Surrogate-model predictions

| Formula | Functional | Remark | Work of separation [J/m²] |
|---|---|---|---|
| NdCd (111)/YCu₅ (112̄1) interface | ML-predicted r2SCAN+rVV10 | - | 2.43 |
| ZrRh₃ (111)/CdTe (111)B interface | ML-predicted r2SCAN+rVV10 | this method failed a lab check: work of separation | 2.09 |
| Y₄C₅ (100)/MoGe₂ (001) interface | ML-predicted r2SCAN+rVV10 | - | 1.92 |
| HoMg (110)/Cs₂GeF₆ (110) interface | ML-predicted r2SCAN+rVV10 | this method failed a lab check: work of separation | 0.99 |
| LaH₂ (111)/ZrSi₂ (001) interface | ML-predicted r2SCAN+rVV10 | - | 1.91 |
| Pd₃Te₂ (021)/Ba₃Nb₂O₈ (0001) interface | ML-predicted r2SCAN+rVV10 | this method failed a lab check: work of separation | 0.52 |
| Mg₂Sn (111)/BeO₂H₂ (101) interface | ML-predicted r2SCAN+rVV10 | - | 0.68 |
| Sm (0001)/cubic TaN (100) interface | ML-predicted r2SCAN+rVV10 | - | 2.5 |
| TaMoN (001)/Y₂C (0001) interface | ML-predicted r2SCAN+rVV10 | - | 2.36 |
| Ru (0001)/LaRu₂ (110) interface | ML-predicted r2SCAN+rVV10 | - | 4.1 |
| Pt (110)/SrTa₂O₆ (100) interface | ML-predicted r2SCAN+rVV10 | this method failed a lab check: work of separation | 1.49 |
| RuAl (110)/X2 oxyorthosilicate-type Y₂SiO₅ (001) | ML-predicted r2SCAN+rVV10 | this method failed a lab check: a work of adhesion's change between two substrates | 1.15 |
| Fm-3m Pd(110) on P-62m TaN(10-11) | ML-predicted r2SCAN+rVV10 | - | 3.53 |
| I-42d SiO2(001) on P2/c ScNbO4(11-1) | ML-predicted r2SCAN+rVV10 | - | 1.92 |
| Fd-3m YIr2(110) on P63/mmc Ta4AlC3(0001) | ML-predicted r2SCAN+rVV10 | - | 5.05 |
| FePt (101)/TiW (100) [bcc (100)] interface | ML-predicted r2SCAN+rVV10 | - | 4.36 |
| FePd (001)/K₃OI (110) interface | ML-predicted r2SCAN+rVV10 | this method failed a lab check: work of separation | 0.57 |
| TbMg (100)/LaCuOS (001) interface | ML-predicted r2SCAN+rVV10 | this method failed a lab check: work of separation | 2.63 |
| Fd-3m CoCr2O4(110) on Fm-3m Rb2Se(110) | ML-predicted r2SCAN+rVV10 | - | 1.23 |
| Sn (110)/SrMg₂As₂ (101̄1) interface | ML-predicted r2SCAN+rVV10 | this method failed a lab check: work of separation | 0.68 |
| VB (010)/Pt (100) interface | ML-predicted r2SCAN+rVV10 | - | 5.71 |
| Ta₃Al₂C (100)/TaNi₂ (112) interface | ML-predicted r2SCAN+rVV10 | - | 5.24 |
| Fm-3m Pt(100) on R-3m B13C2(0001) | ML-predicted r2SCAN+rVV10 | - | 5 |
| P-31m Ta2N(0001) on P-3m1 SrZn2P2(0001) | ML-predicted r2SCAN+rVV10 | this method failed a lab check: work of separation | 2.67 |
| Au (100)/Cu₃TaS₄ (100) interface | ML-predicted r2SCAN+rVV10 | this method failed a lab check: work of separation | 1.14 |
| ThRh₃ (111)/Sn (101) interface | ML-predicted r2SCAN+rVV10 | - | 3.13 |
| Ta (110)/Cu₂HgSiS₄ (010) interface | ML-predicted r2SCAN+rVV10 | this method failed a lab check: work of separation | 2.68 |
| NbB₂ (112̄0)/Ag (110) interface | ML-predicted r2SCAN+rVV10 | - | 2.37 |
| Fm-3m HgF2(100) on P-43m Cu3VSe4(100) | ML-predicted r2SCAN+rVV10 | - | 0.8 |
| Ni₃P (110)/TmAu (111) interface | ML-predicted r2SCAN+rVV10 | - | 2.77 |
| Cu₆Sn₅ (100)/Nb₃Al₂C (110) interface | ML-predicted r2SCAN+rVV10 | - | 2.9 |
| P63/mmc Be(0001) on Pm-3m TaIr3(111) | ML-predicted r2SCAN+rVV10 | - | 4.65 |